Estimates, from a fitted model

Columns: ML-estimated bulk modulus [gigapascals]; ML-estimated atomic volume [Å³ per atom]; ML-estimated highest phonon frequency [cm⁻¹]; ML-estimated formation energy [eV/at.]
AgGdSn 69 23.9 172 -0.59
Mn0.9977Au0.0023 130 12.34 300 -0.07
CSiTi2 180 12.76 649 -0.85
Ce10S19 80 22.5 320 -2.16
Al8Cr4Ho (#139) 110 15.67 390 -0.26
Sn6.58Ge0.42Ru3 120 20.0 249 -0.22
SrLaSi4Sb7 (P63mc) 49 27.8 368 -0.37
Sm5AsGe3 75 24.8 227 -1.06